A fitted model's guesses for materials that may not exist (not calculations):

| crystal | symmetry | system | functional | remark | result |
|---|---|---|---|---|---|
| non-crystalline aluminum tellurium zinc oxynitride (Te/(Al+Te+Zn) = 0.18, Zn/(Al+Te+Zn) = 0.12, N/(N+O) = 0.35) | - | - | ML-DFT (r2SCAN) | a learned potential made the glass | static dielectric constant ε_0 11.7 |
| Sc₂CuTe | P-3m1 | - | ML-DFT (r2SCAN) | - | bulk modulus B_0 68 GPa |
| C23H29O4P | P1 | - | ML-r²SCAN+rVV10 | - | m_h* 15.6 mₑ |
| CaLaBiSbAs₆ | P4/mmm | - | ML-DFT (r2SCAN) | - | estimated E_g 0.00 eV |
| AgCdAlSe₃ | Cm | Mg_Al | ML-hybrid DFT (HSE06) | further charges may be stable | (0/-1) level relative to the valence band maximum 0.09 eV |
| MgWO₄ (010) covered by Ir (001) | - | - | ML-r²SCAN+rVV10 with HSE06 band edges | - | electron Schottky barrier 1.10 eV |
| ordered Ba₀.₅Sr₀.₅La₂O₄ | Imm2 | - | ML-r²SCAN+U | - | effective mass of electrons 0.74 mₑ |
| I4₁/a CaWO₄ (001) covered by P6₃/mmc BN (0001), coincidence cell 2 | - | - | ML-r²SCAN+rVV10 with HSE06 band edges | - | valence band offset (BN relative to CaWO₄) 1.98 eV |
| TlBa₆In₂Ta₃O₁₈ | I4/m | Ti_Ta | ML-hybrid DFT (HSE06) | further charges may be stable | (0/-1) level relative to the valence band maximum 0.82 eV |
| Fm-3m HfO₂ (110) covered by Fm-3m K₂O (111) | - | - | ML-r²SCAN+rVV10 with HSE06 band edges | - | valence band offset (K₂O relative to HfO₂) 1.55 eV |
| Ba₇Sr₂Ga₉Cu | P4/mmm | - | ML-DFT (r2SCAN) | - | estimated E_g 0.00 eV |
| BiSbS₃ | C2/m | - | ML-DFT (r2SCAN) | - | high-frequency dielectric constant ε_∞ (r2SCAN) 11.2 |
| β-In₀.₂₅Al₀.₇₅GaO₃–β-In₀.₅Al₁.₅O₃ heterointerface grown on β-In₀.₂₅Ga₁.₇₅O₃(001) | - | - | an ML model of a dielectric-dependent hybrid + SOC | this method failed a lab check | conduction band offset (β-Al₁.₅In₀.₅O₃ relative to β-Al₀.₇₅In₀.₂₅GaO₃) 0.39 eV |
| amorphous Mo79Ta21 oxide | - | - | ML-DFT (r2SCAN) | a learned potential made the glass | static dielectric constant ε_0 15.0 |
| BaY₂TiO₆ | P4₂/n | - | ML-DFT (r2SCAN) | - | E_f -3.58 eV per atom |
| Sr₂(CN₂)Br₂ | C2/m | - | ML-DFT (r2SCAN) | - | m_h* 3.3 mₑ |